Machine-learning estimates, not calculations

{"formula": "monoclinic Ir₄Si₅ (001)/cubic BaZrO₃ (100)", "xc": "ML-estimated r2SCAN+rVV10", "remark": "this method failed a lab check: work of separation", "W_sep [J/m²]": 1.96}
{"formula": "hexagonal TaS₂ (0001)/cubic PbSe (110)", "xc": "ML-estimated r2SCAN+rVV10", "remark": "this method failed a lab check: work of separation", "W_sep [J/m²]": 0.49}
{"formula": "tetragonal TaO₂ (100)/cubic TiN (100)", "xc": "ML-estimated r2SCAN+rVV10", "W_sep [J/m²]": 1.83}
{"formula": "Fm-3m Ag(110) on Cmcm ZrGe2(010)", "xc": "ML-estimated r2SCAN+rVV10", "W_sep [J/m²]": 2.03}
{"formula": "B2 HoHg (111)/rhombohedral YOF (0001)", "xc": "ML-estimated r2SCAN+rVV10", "remark": "this method failed a lab check: work of separation", "W_sep [J/m²]": 0.87}
{"formula": "cubic TiIr₃ (100)/orthorhombic ZrSi (010)", "xc": "ML-estimated r2SCAN+rVV10", "W_sep [J/m²]": 6.54}
{"formula": "tetragonal CoGa₃ (111)/trigonal CaMg₂As₂ (101̄1)", "xc": "ML-estimated r2SCAN+rVV10", "remark": "this method failed a lab check: work of separation", "W_sep [J/m²]": 1}
{"formula": "cubic MgPd (111)/cubic HoTl (100)", "xc": "ML-estimated r2SCAN+rVV10", "W_sep [J/m²]": 3.09}
{"formula": "tetragonal BaTiO₃ (210)/rhombohedral Sr₂NBr (101̄4)", "xc": "ML-estimated r2SCAN+rVV10", "W_sep [J/m²]": 2.12}
{"formula": "trigonal CaZn₂P₂ (101̄1)/rhombohedral NaInS₂ (101̄4)", "xc": "ML-estimated r2SCAN+rVV10", "W_sep [J/m²]": 0.8}
{"formula": "MgCu2-type ScNi₂ (100)/rhombohedral LiPb (112̄0)", "xc": "ML-estimated r2SCAN+rVV10", "W_sep [J/m²]": 1.92}
{"formula": "trigonal TiTe₂ (0001)/cubic PdCu₃ (111)", "xc": "ML-estimated r2SCAN+rVV10", "W_sep [J/m²]": 1.32}
{"formula": "P42/mnm CrO2(100) on Pm-3m Ni3Si(110)", "xc": "ML-estimated r2SCAN+rVV10", "W_sep [J/m²]": 2.51}
{"formula": "rhombohedral Ti₈C₅ (0001)/cubic Cu₃Au (111)", "xc": "ML-estimated r2SCAN+rVV10", "W_sep [J/m²]": 4.11}
{"formula": "matlockite-type NdOCl (001)/orthorhombic Na₂PtO₂ (001)", "xc": "ML-estimated r2SCAN+rVV10", "W_sep [J/m²]": 0.36}
{"formula": "pyrite-type PdAs₂ (100)/monoclinic Li₃TaO₄ (001)", "xc": "ML-estimated r2SCAN+rVV10", "remark": "this method failed a lab check: work of separation", "W_sep [J/m²]": 0.66}
{"formula": "R-3m BaNiF6(10-10) on P63mc CdSe(10-10)", "xc": "ML-estimated r2SCAN+rVV10", "W_sep [J/m²]": 0.58}
{"formula": "I-42d CuGaSe2(101) on P42/mnm GeO2(101)", "xc": "ML-estimated r2SCAN+rVV10", "W_sep [J/m²]": 0.51}
{"formula": "cubic SrHg (110)/hexagonal NbN (101̄2)", "xc": "ML-estimated r2SCAN+rVV10", "W_sep [J/m²]": 2.74}
{"formula": "hexagonal Co (101̄0)/rhombohedral NaTmS₂ (0001)", "xc": "ML-estimated r2SCAN+rVV10", "remark": "this method failed a lab check: work of separation", "W_sep [J/m²]": 0.96}
{"formula": "α-Co₂Si (100)/monoclinic Cu₆Sn₅ (001)", "xc": "ML-estimated r2SCAN+rVV10", "W_sep [J/m²]": 3.41}
{"formula": "Fm-3m Pt(111) on R-3m CaCN2(01-12)", "xc": "ML-estimated r2SCAN+rVV10", "remark": "this method failed a lab check: work of separation", "W_sep [J/m²]": 1.05}
{"formula": "Fm-3m PrH2(111) on C2/m As2Te3(100)", "xc": "ML-estimated r2SCAN+rVV10", "remark": "this method failed a lab check: work of separation", "W_sep [J/m²]": 1.02}
{"formula": "Ga (010)–C54-type TiSi₂ (010) interface", "xc": "ML-estimated r2SCAN+rVV10", "remark": "this method has passed no lab check, and failed one on pairs that react", "W_sep [J/m²]": 2.14}